Estimated by a model fitted to DFT

corundum (Al2O3), one Ge atom in place of a host Al atom immediately neighbouring interstitial Li
functional: ML-predicted HSE06
binding energy (positive if they attract) (Ge_Al(-1) + Li_i(-1) → Ge_Al–Li_i(-2)): 2.01 eV

4H-SiC, single C atom replacing Si in the first coordination shell of Sb substituting for C
functional: surrogate HSE06
binding energy (positive if they attract) (C_Si(0) + Sb_C(+2) → C_Si–Sb_C(+2)): 1.88 eV

Si-I, 1NN complex of substitutional In on the Si site with interstitial Mn
functional: surrogate HSE06
E_B (neutral): 1.54 eV

monoclinic HfO2, nearest-neighbor pair of Sn at a Hf site and Lu replacing a Hf atom
functional: ML-predicted HSE06
reaction energy gain for Lu_Hf(-1) + Sn_Hf(0) → Lu_Hf–Sn_Hf(-1): 0.06 eV